{"compound": "C10H4Cl6N2", "space_group": "C2/c", "method": "ML-r²SCAN+rVV10 and HSE06", "electronic permittivity": 3.0}
{"compound": "monoclinic Mg10NbO16V5", "space_group": "Cm, #8", "method": "ML-r²SCAN+U and HSE06", "electronic permittivity": 4.4}
{"compound": "triclinic CaCo(OH)4·H2O", "space_group": "P-1, #2", "method": "ML-r2SCAN meta-GGA", "electronic permittivity": 2.9}
{"compound": "tetragonal FeO3Se2Sr4", "space_group": "I4, #79", "method": "ML-r2SCAN meta-GGA", "electronic permittivity by r2SCAN": 4.7}
{"compound": "HgCNb2O8", "space_group": "C2/c", "method": "ML-HSE06 hybrid DFT", "electronic permittivity": 4.3}
{"compound": "M-O4TaTb", "method": "ML-HSE06 hybrid DFT", "electronic permittivity": 4.1}
{"compound": "trigonal ordered Mg0.25Cd0.75Te0.25S0.75", "space_group": "P3m1, #156", "method": "ML-r2SCAN meta-GGA", "electronic permittivity by r2SCAN": 5.6}
{"compound": "orthorhombic As2LiS6Sc", "space_group": "Fdd2, #43", "method": "ML-HSE06 hybrid DFT", "electronic permittivity": 5.0}
{"compound": "tetragonal F8HfMgSr2", "space_group": "I-4, #82", "method": "ML-r2SCAN meta-GGA", "electronic permittivity": 2.7}
{"compound": "trigonal CrO4Rb2", "space_group": "P-3m1, #164", "method": "ML-HSE06 hybrid DFT", "electronic permittivity": 2.6}
{"compound": "monoclinic P2S6SbTl", "space_group": "P21, #4", "method": "ML-r²SCAN and r²SCAN+rVV10", "electronic permittivity": 6.5}
{"compound": "N-YAM (N2O7Si2Y4)", "method": "ML-r2SCAN meta-GGA", "electronic permittivity": 4.0}
{"compound": "BaGe2O4", "space_group": "Pnma", "method": "ML-HSE06 hybrid DFT", "electronic permittivity": 3.4}
{"compound": "trigonal Cs2O3Te", "space_group": "P-3, #147", "method": "ML-r2SCAN meta-GGA", "electronic permittivity": 2.8}
{"compound": "orthorhombic AgGaS2", "method": "ML-r2SCAN meta-GGA", "electronic permittivity": 6.1}
{"compound": "monoclinic ordered Hf0.25Zr0.75SeO", "space_group": "C2, #5", "method": "ML-HSE06 hybrid DFT", "electronic permittivity": 7.5}
{"compound": "orthorhombic AgAt5GaIn", "space_group": "Ibca, #73", "method": "ML-r²SCAN and r²SCAN+rVV10", "electronic permittivity": 6.6}
{"compound": "Na2Cu2MgZnSe4", "space_group": "Pm", "method": "ML-r2SCAN meta-GGA", "electronic permittivity by r2SCAN": 6.0}
{"compound": "monoclinic Ag2Ba3F16Mg2", "space_group": "P21, #4", "method": "ML-HSE06 hybrid DFT", "electronic permittivity": 2.6}
{"compound": "orthorhombic F2Mg2O3S", "space_group": "Pnma, #62", "method": "ML-HSE06 hybrid DFT", "electronic permittivity": 2.4}
{"compound": "rhombohedral NaNbO3", "space_group": "R-3c, #167", "method": "ML-r2SCAN meta-GGA", "electronic permittivity by r2SCAN": 5.3}
{"compound": "trigonal BaCrF6Na", "space_group": "P312, #149", "method": "ML-HSE06 hybrid DFT", "electronic permittivity": 2.1}
{"compound": "KNa3Ge2Se6", "space_group": "P63/mmc", "method": "ML-r2SCAN meta-GGA", "electronic permittivity by r2SCAN": 4.6}
{"compound": "monoclinic C2SiTh", "space_group": "P21/c, #14", "method": "ML-r2SCAN meta-GGA", "electronic permittivity": 11}
{"compound": "monoclinic Ag2O7Se2", "space_group": "Cm, #8", "method": "ML-r2SCAN meta-GGA", "electronic permittivity": 3.6}
{"compound": "aeschynite-type CaO6Ta2", "method": "ML-r2SCAN meta-GGA", "electronic permittivity": 4.5}
{"compound": "monoclinic F2Rh", "space_group": "P21/c, #14", "method": "ML-r²SCAN+U and HSE06", "electronic permittivity": 4.2}
{"compound": "hexagonal F6PdRu", "space_group": "P-6, #174", "method": "ML-r2SCAN meta-GGA", "electronic permittivity": 3.9}
{"compound": "tetragonal InO4Ta", "space_group": "I4122, #98", "method": "ML-r²SCAN+U and HSE06", "electronic permittivity": 3.9}
{"compound": "tetragonal AlBiMgS4", "space_group": "P4/nnc, #126", "method": "ML-r2SCAN meta-GGA", "electronic permittivity by r2SCAN": 6.6}
{"compound": "trigonal GeInPS", "space_group": "P3m1, #156", "method": "ML-HSE06 hybrid DFT", "electronic permittivity": 8}
{"compound": "monoclinic Rb2Se4ZnZr", "space_group": "Cm, #8", "method": "ML-r2SCAN meta-GGA", "electronic permittivity by r2SCAN": 5.8}